Values estimated by a neural network (not first-principles results):

* In(101) on B2O3(01−11): ML-r²SCAN+rVV10 with HSE06 band edges n-type SBH 2.7 eV
* Ti8C5(0001) (R-3m)/BaSrTi2O6(110) (I4mm) [perovskite (100)]: ML-r²SCAN+rVV10 with HSE06 band edges (remark: this method failed a lab check) n-type SBH 0.1 eV
* CeMgAl4N5 (P-1): ML-HSE06 with spin-orbit coupling where it matters, averaged at 300 K, over all directions direction-averaged hole mass from HSE06 9 m0
* ZnSeTe (Te content 18.75%)/Zn0.4375Mg0.5625S0.1875Se0.8125 heterojunction on a (110) GaP0.6875Sb0.3125 substrate: ML-HSE06+SOC (remark: this method failed a lab check) band offset VBM(first layer) − VBM(second layer) 0.9 eV
* BaAlSi5O2N7 (P21): ML-r²SCANh (remark: without LO-TO splitting) top zone-centre optical mode 1150 cm^-1
* amorphous Si0.75Y0.25O0.977N0.599: ML-DFT (r2SCAN) (remark: a learned potential made the glass) energy of formation per atom -2.4 eV/atom
* CuAl/BAs(110) contact: ML-DFT (r2SCAN) energy per unit interface area 1.4 J m-2
* Li3LaTa4O12 (Im-3): ML-DFT (PBEsol) formation energy -2.8 eV/atom